compound, space group, case, method, remark, result
ZnInGaSn, "F4̄3m, cubic", -, ML-DFT (r2SCAN), -, ωp 9.33 eV
Ca₆Ta₁₄Zn₆O₄₇, "C2/c, monoclinic", -, ML-DFT (r2SCAN), -, "isotopically pure average lattice thermal conductivity at 300 K (r2SCAN, BTE) 2.49 W/(m K)"
Cs₄TmCu₄Bi₃Cl₂₄, "Cmc2₁, orthorhombic", -, ML-r2SCAN+rVV10, 4f levels left out, predicted energy gap 0.90 eV
HfZnAl, "P6₃/mmc, hexagonal", (0001)-oriented surface, ML-DFT (r2SCAN), -, WF 3.34 eV
film of Ca₂SnO₄(101) on Bi₂S₃(100), -, -, ML-r2SCAN+rVV10 with HSE06 band edges, -, VBO (Ca₂SnO₄ − Bi₂S₃) -1.31 eV
Pb₂CdO₂IBr, "Cm, monoclinic", -, ML-r2SCAN+rVV10, -, mh 1.18 m_e
Bi₆Ca₅O₁₅, "C2, monoclinic", N_O, ML-r2SCAN with HSE06 band edges, further charges may be stable, acceptor ionization energy (0/−) 0.49 eV
amorphous As59La27Sr14 oxide, -, -, an ML model of a learned potential, -, density ρ 4.58 g cm⁻³
Bi(0001)/CaO(001), -, -, ML-r2SCAN+rVV10 with HSE06 band edges, -, Ec − EF at the interface 3.65 eV
Cu₃Si₃B₂, "P1̄, triclinic", "Cu and B on each other's sites, charge: 0", ML-DFT (r2SCAN), -, defect formation energy E_form of a closely spaced antisite pair 1.16 eV
Co₂MoSb, "Fm3̄m, cubic", -, ML-DFT (r2SCAN), without LO-TO splitting, highest Γ-point phonon frequency 217 cm⁻¹
In0.75Ga0.25As0.75Sb0.25/In0.875Ga0.125As on In0.0625Al0.9375Sb(001), -, -, ML-HSE06+SOC, this method failed a lab check, VBO (In₀.₇₅Ga₀.₂₅As₀.₇₅Sb₀.₂₅ − In₀.₈₇₅Ga₀.₁₂₅As) 0.16 eV
La₄InBO₉, "R3, rhombohedral", T = 300 K, ML-DFT (r2SCAN), -, isotope-pure lattice thermal conductivity (LTC) 1.88 W/(m K)
PbTiO₃/KₓAg₁₋ₓNbO₃ (x = 0.5) heterojunction on a (001) LSAT substrate, -, -, an ML model of a dielectric-dependent hybrid+SOC, this method failed a lab check, CBO (K₀.₅Ag₀.₅NbO₃ − PbTiO₃) -0.52 eV
LiClO₂ (2L), -, -, ML-r2SCAN+rVV10, this method failed a lab check, ideal work of separation 0.285 J m-2
Al₂Te₅, "I4/m, tetragonal", -, ML-HSEsol, without LO-TO splitting, highest Γ-point phonon frequency 361 cm⁻¹